In place of calculations or measurements, all entries below give a machine-learned model's estimate of what the named method would yield. Some random noise has been added.

According to surrogate HSE06, the interstitial trapping energy for Mo at an interstitial site attached to the vacancy-centred CV cluster in Ge (remark: all defects neutral) equals 4.28 eV.
Estimated binding energy (drop in energy from two distant neutral defects to one neutral pair) for SiGe containing one Bi atom in place of a host Ge atom and an interstitial B atom as nearest neighbours (surrogate HSE06): 0.5 eV.
For the ZnV cluster in silicon with an interstitial Fe atom attached, surrogate HSE06 gives the interstitial binding energy (relative to the existing neutral cluster and a distant neutral interstitial, positive if bound) as 2.99 eV.
If surrogate HSE06 is used for the defect in silicon made by adding an interstitial W atom to a cluster of one S substituted next to a vacancy, the resulting interstitial trapping energy (energy before capture minus energy after, neutral charge states throughout) is about 2.3 eV.
Note that the surrogate HSE06 pairwise binding energy for Nb on a host lattice site next to the Ru interstitial in Ge (remark: all defects neutral) is 2.24 eV.
The entry for one S atom in place of a host Ge atom next to the P_Si substitutional defect in SiGe records the surrogate HSE06 binding energy (cost of moving the two defects far apart, all species neutral) as about 1.56 eV.
Surrogate HSE06 total cluster binding energy for the vacancy-dopant cluster SeN3V in germanium (remark: all defects neutral): about 7.5 eV.
The pairing energy (isolated neutral defects minus neutral pair, positive if bound) that surrogate HSE06 assigns to Re occupying one Ge site with interstitial Co as its nearest neighbour in germanium is 1.9 eV.
Property: attachment energy (one extra neutral interstitial joining a neutral cluster, positive if bound); system: the Au interstitial trapped by the vacancy-centred Sb2V cluster in Si (Fd-3m); surrogate HSE06 value: about 4.5 eV.
Note on the 1NN complex of substitutional Au on the Si site with Ti at an interstitial site in silicon: neutral complex binding energy with surrogate HSE06 is 1.97 eV.
For the defect in Si made by adding the Mo_i defect to the C4V cluster, surrogate HSE06 gives the trap binding energy (last interstitial only, all species neutral, positive if trapped) as 2.3 eV.
The defect-pair binding energy (all species neutral, positive for attraction) that surrogate HSE06 assigns to a pair of adjacent defects in SiGe (F-43m) comprising Sc at a site normally held by Si and interstitial Na is about 1.5 eV.
Modelling the 1NN complex of As occupying one Si site with the Se-on-Si substitution in Si with surrogate HSE06, one finds that the binding energy (cost of moving the two defects far apart, all species neutral) is about 0.47 eV.
For a complex of the Cr interstitial and Sr substituting for Si at nearest-neighbour separation in silicon, the pair binding energy (energy of the isolated neutral defects minus that of the neutral pair) expected from surrogate HSE06 is 3.09 eV.
When a single F interstitial trapped by a complex of one vacancy and four P on adjoining lattice sites in Ge (Fd-3m) is treated with surrogate HSE06, the neutral-interstitial binding energy is about 1.2 eV.
The surrogate HSE06 number for the pair binding energy (neutral charge states, negative if unbound) of SiGe (F-43m) containing one Sc atom in an interstitial position and one Mn atom in an interstitial position as nearest neighbours is 1.0 eV.
For a pair of adjacent defects in SiGe (F-43m) comprising one Y atom in place of a host Si atom and the H_i defect, the pair binding energy (neutral charge states, negative if unbound) expected from surrogate HSE06 is about 2.0 eV.
For the nearest-neighbour pair of substitutional Au on the Si site and the Ag_i defect in Si, the neutral-pair binding energy expected from surrogate HSE06 is 1.5 eV.
